| crystal | symmetry | system | method | remark | result |
|---|---|---|---|---|---|
| ScRhIrGe2 | I-4m2, No. 119 | - | ML-r²SCAN | - | elastic tensor component C66 105.5 GPa |
| Mo3Ge | Pm-3n | - | ML-r²SCAN | - | F_vib(100 K) 34.4 meV atom⁻¹ |
| MnPdO4 | P2/m, No. 10 | - | ML-r2SCAN+U | - | maximum magnetic moment on an individual atom 2.61 Bohr magnetons |
| FeZrF7 | P21/c, No. 14 | - | ML-HSE06 | - | predicted minimum direct energy gap 5.41 eV |
| RbLiPb2Cl6 | R3, No. 146 | - | ML-r2SCAN shifted to the HSE06 gap+SOC | - | refractive index extrapolated to infinite wavelength 1.93 |
| LaCo6 | P21, No. 4 | - | ML-r²SCAN | - | abs. cross section per particle volume (small sphere in water, 400–700 nm) 13.5 μm²/μm³ |
| YPaSiC | P-6m2, No. 187 | - | ML-r²SCAN | - | elastic tensor component C11 179 GPa |
| TiNiPt | Pnma | - | ML-r²SCAN | - | SOC-corrected cohesive energy 5.52 eV/atom |
| BaBiNi2O6 | Pna21, No. 33 | - | ML-r2SCAN+U | - | Poisson ratio 0.302 |
| Hf5In3CuBi9 | Pbam | - | ML-r2SCAN+rVV10 | - | ρ 11.6 g/cm³ |
| KIn(SeO4)2 | P-3, No. 147 | - | ML-r²SCAN | - | non-SOC r2SCAN band gap 3.78 eV |
| Bi2W3O12 | C2/c, No. 15 | sulfur-for-tungsten substitution (S_W) | ML-r2SCAN with HSE06 band edges | further charges may be stable | (0/1-) defect level below the bottom of the conduction band 1.44 eV |
| RbAgGeF6 | P312, No. 149 | - | ML-r2SCAN shifted to the HSE06 gap | - | refractive index n (λ = 589 nm) 1.41 |
| Ba2As | R3m, No. 160 | - | ML-r2SCAN+rVV10 | - | Debye sound velocity vD 1.34 km/s |
| Sc5Co4Ga | P4/mmm, No. 123 | - | ML-r²SCAN | - | 550 nm reflectance 46.6 % |
| BiVWO7 | P213, No. 198 | - | ML-r²SCAN | - | mean atomic volume 16.7 Å³ per atom |
| Bi2ScO4Br | P4/mmm, No. 123 | - | ML-r²SCAN | - | energy separation to the next conduction band 1.87 eV |
| Ag2(PF6)F2 | P-3m1, No. 164 | - | ML-r²SCAN | - | ⟨ε2^inter⟩ (800–2500 nm) 0.8 |
| Ni4Zn8In | C2/m, No. 12 | - | ML-r²SCAN | - | lowest-energy plasmon 13.3 eV |
| Sr2Cu3PtSn4 | P-4m2, No. 115 | - | ML-r²SCAN | - | energy of cohesion 3.83 eV/atom |
| CsKF2 | C2/c | - | ML-r²SCAN | - | ionic contribution to the dielectric constant 5.4 |
| Na7LiZn2Sb4 | P-6, No. 174 | - | ML-r2SCAN+SOC | - | r2SCAN+SOC band gap 0.82 eV |
| Sr4Pd2Al3 | C2/m, No. 12 | - | ML-r²SCAN | - | lowest unscreened intraband plasma energy over electric-field directions 2.38 eV |
| MgPdF6 | R-3, No. 148 | - | ML-r2SCAN+U shifted to the HSE06 gap | - | E_onset (direct absorption, α = 10/μm) 4.85 eV |